Surrogate-model predictions for known or invented materials (not first-principles results).

ML-DFT (r2SCAN) run on Li2O2 (P63/mmc) finished: electronic permittivity by r2SCAN = 2.84
ML-DFT (r2SCAN) run on C13H20N2O (Pm) finished: electronic permittivity = 2.57
ML-DFT (r2SCAN) run on Y2O2(O2) (P31m) finished: electronic permittivity by r2SCAN = 3.89
ML-DFT (r2SCAN) run on YSc(BO3)2 (R-3) finished: electronic permittivity by r2SCAN = 3.40
ML-hybrid DFT (HSE06) run on Ag3(PF6)F2 (C222) finished: electronic permittivity = 2.27
ML-hybrid DFT (HSE06) run on Ba₆Ta₃Sb₃Mo₄P₄O₄₀ (P-1) finished: electronic permittivity = 3.57
ML-hybrid DFT (HSE06) run on Ra₂Al₂SiO₇ (P2₁) finished: electronic permittivity = 2.87
ML-hybrid DFT (HSE06) run on ZnIn₂S₄ (P-42m) finished: electronic permittivity = 5.37
ML-r2SCAN+U and HSE06 run on Zn₂CrCs₃S₈ (R-3) finished: electronic permittivity = 4.42
ML-DFT (r2SCAN) run on BaSr₇N₃₂ (P2₁/c) finished: electronic permittivity = 3.19
ML-r2SCAN+U and HSE06 run on Y₂Fe₂CoIrO₁₀ (P-1) finished: electronic permittivity = 6.29
ML-hybrid DFT (HSE06) run on MnTa2O6 (P321) finished: electronic permittivity = 4.73
ML-DFT (r2SCAN) run on Cs10Rb3Ba3Ag2Bi7 (P-1) finished: electronic permittivity by r2SCAN = 6.98
ML-DFT (r2SCAN) run on NaAlH₄ (I4₁/a) finished: electronic permittivity = 2.95
ML-DFT (r2SCAN) run on MgSiP₂ (P1) finished: electronic permittivity = 7.88
ML-DFT (r2SCAN) run on Ag3ScO3 (R-3m) finished: electronic permittivity = 6.52
ML-DFT (r2SCAN) run on C₉H₇N₃OS (P-1) finished: electronic permittivity = 3.26
ML-DFT (r2SCAN) run on Zr3Al5P9S21 (P61) finished: electronic permittivity = 5.66
ML-hybrid DFT (HSE06) run on La2Al3F15 (P21/c) finished: electronic permittivity = 2.12
ML-hybrid DFT (HSE06) run on CoVO₄ (Pnma) finished: electronic permittivity = 5.55
ML-DFT (r2SCAN) run on Y₂(SeO₃)₃ (Pnma) finished: electronic permittivity = 3.28
ML-DFT (r2SCAN) run on CuMg₂AlS₄ (I-42m) finished: electronic permittivity by r2SCAN = 4.78
ML-hybrid DFT (HSE06) run on Be4WO7 (F-43m) finished: electronic permittivity = 3.71
ML-DFT (r2SCAN) run on Sr₁₂Li₆Hf₂Cd₃Ge₃O₂₈ (C2/c) finished: electronic permittivity = 3.58
ML-DFT (r2SCAN) run on Mg₂B₆SeSN₆ (I4/m) finished: electronic permittivity = 4.13
ML-DFT (r2SCAN) run on ZnAl₂CN₄ (Pc) finished: electronic permittivity by r2SCAN = 4.31
ML-hybrid DFT (HSE06) run on YSO3 (Cmmm) finished: electronic permittivity = 3.47
ML-DFT (r2SCAN) run on HfMnSn₂O₆ (P2₁) finished: electronic permittivity by r2SCAN = 5.11
ML-DFT (r2SCAN) run on AgCNH₂S₂ (I-42d) finished: electronic permittivity by r2SCAN = 4.85
ML-r2SCAN and r2SCAN+rVV10 run on Rb₂PtSe₂ (Immm) finished: electronic permittivity = 5.49
ML-DFT (r2SCAN) run on Ca2NbN3 (I4/m) finished: electronic permittivity = 5.41
ML-hybrid DFT (HSE06) run on NiFe₂O₄ (I2₁2₁2₁) finished: electronic permittivity = 5.25